Q: What does ML-r2SCAN+rVV10 and r2SCAN give for ordered Sr<sub>0.5</sub>Ca<sub>0.5</sub>Zn<sub>0.5</sub>Hg<sub>0.5</sub>P<sub>2</sub> in Pmn2<sub>1</sub>?
A: The hydrostatic piezoelectric strain coefficient (magnitude) is 2.54 pC/N.

Task: estimate the ML-DFT-r2SCAN result for InBi<sub>3</sub>O<sub>6</sub> in Cm.
Answer: hydrostatic piezoelectric strain coefficient (magnitude) 16.88 pC/N

Task: estimate the ML-DFT-r2SCAN result for Ba<sub>2</sub>Lu<sub>2</sub>O<sub>5</sub> in Ima2.
Answer: hydrostatic piezoelectric strain coefficient (magnitude) 1.34 pC/N

Task: estimate the ML-DFT-r2SCAN result for SrLi<sub>2</sub>F<sub>8</sub> in I422.
Answer: hydrostatic piezoelectric strain coefficient (magnitude) 0.00 pC/N

Q: What does ML-DFT-r2SCAN give for Ag<sub>2</sub>BeGeSe<sub>4</sub> in I-4?
A: The hydrostatic piezoelectric strain coefficient (magnitude) is 0.00 pC/N.

Q: What does ML-r2SCAN+rVV10 and r2SCAN give for AgCuHgPTe<sub>4</sub> in I-4?
A: The hydrostatic piezoelectric strain coefficient (magnitude) is 0.08 pC/N.

Q: What does ML-r2SCAN+rVV10 and r2SCAN give for RaSrZnP<sub>2</sub> in Cmc2<sub>1</sub>?
A: The hydrostatic piezoelectric strain coefficient (magnitude) is 9.16 pC/N.

Task: estimate the ML-r2SCAN+rVV10 and r2SCAN result for BaSrCdP2 in Cmc21.
Answer: hydrostatic piezoelectric strain coefficient (magnitude) 5.54 pC/N

Task: estimate the ML-DFT-r2SCAN result for Sr<sub>3</sub>B<sub>2</sub>N<sub>4</sub> in P2<sub>1</sub>2<sub>1</sub>2<sub>1</sub>.
Answer: hydrostatic piezoelectric strain coefficient (magnitude) 0.05 pC/N

Q: What does ML-r2SCAN+rVV10 and r2SCAN give for C8H20BCsO4 in P21212?
A: The hydrostatic piezoelectric strain coefficient (magnitude) is 0.02 pC/N.

Q: What does ML-r2SCAN+rVV10 and PBEsol+U give for Tl2HgSnTe4 in I-42m, no. 121?
A: The hydrostatic piezoelectric strain coefficient (magnitude) is 0.06 pC/N.

Q: What does ML-DFT-r2SCAN give for ordered Cd<sub>0.75</sub>Zn<sub>0.25</sub>S in I-42m?
A: The hydrostatic piezoelectric strain coefficient (magnitude) is 0.00 pC/N.